# A fitted model's guesses for materials that may not exist (not calculations)

orthorhombic MgP₂ [Pna2₁, #33], O dopant on a P site / an ML model of the study of a defect (r2SCAN, against HSE06's band edges) (remark: further charges may be stable) / ΔH_f of the defect at E_F = E_VBM + E_g/2 in its most favorable growth limit 2.89 eV
hexagonal Mg₂Ge₃O₈ [P6₃mc, #186], interstitial Mg / an ML model of the study of a defect (r2SCAN, against HSE06's band edges) (remark: further charges may be stable) / ΔH_f of the defect at E_F = E_VBM + E_g/2 in its most favorable growth limit 0.00 eV
rhombohedral InGaO₃ [R3̄, #148], Rh dopant on an In site, in the growth environment that most promotes this defect / ML-r2SCAN with HSE06 band edges (remark: further charges may be stable) / defect formation energy E^f for a mid-gap Fermi level 0.02 eV
cubic Ca₂InSbO₆ [Fm3̄m, #225], N dopant on an O site, in the growth environment that most promotes this defect / ML-r2SCAN with HSE06 band edges (remark: further charges may be stable) / defect formation energy E^f for a mid-gap Fermi level 3.37 eV
cubic MgSnO₃ (magnesium metastannate) [Pm3̄m, #221], Mg vacancy defect, in the growth environment that most promotes this defect / ML-r2SCAN with HSE06 band edges (remark: further charges may be stable) / defect formation energy E^f for a mid-gap Fermi level 2.08 eV
monoclinic ErNb₃CS₄O₇ [P2₁, #4], F dopant on a S site, in the growth environment that most promotes this defect / ML-r2SCAN with HSE06 band edges (remark: further charges may be stable) / defect formation energy E^f for a mid-gap Fermi level 0.84 eV
triclinic C₈H₈OS₂ [P1̄, #2], antisite S on the H sublattice, in the growth environment that most promotes this defect / ML-r2SCAN with HSE06 band edges (remark: further charges may be stable) / defect formation energy E^f for a mid-gap Fermi level 1.36 eV
monoclinic FrNbOBr₄ [C2, #5], Se dopant on a Br site, in the growth environment that most promotes this defect / ML-r2SCAN with HSE06 band edges (remark: further charges may be stable) / defect formation energy E^f for a mid-gap Fermi level 1.14 eV
tetragonal ordered Ag₂Se₀.₅S₀.₅ [P4mm, #99], antisite Ag on the Se sublattice, in the growth environment that most promotes this defect / ML-r2SCAN+rVV10 with HSE06 band edges (remark: further charges may be stable) / defect formation energy E^f for a mid-gap Fermi level 1.06 eV
tetragonal AgMg₂GaSe₄ [I4̄2m, #121], antisite Mg on the Ag sublattice, in the growth environment that most promotes this defect / ML-r2SCAN+rVV10 with HSE06 band edges (remark: further charges may be stable) / defect formation energy E^f for a mid-gap Fermi level 0.16 eV
monoclinic ordered Mg₀.₂₅Zn₀.₇₅O [Cm, #8], N dopant on an O site, in the growth environment that most promotes this defect / ML-r2SCAN with HSE06 band edges (remark: further charges may be stable) / defect formation energy E^f for a mid-gap Fermi level 2.45 eV
Ba3SiS5 [Pnma], Al on Si's site / an ML model of the study of a defect (r2SCAN+rVV10, against HSE06's band edges, with one trapped carrier's self-interaction removed) (remark: further charges may be stable) / ΔH_f of the defect at E_F = E_VBM + E_g/2 in its most favorable growth limit -0.77 eV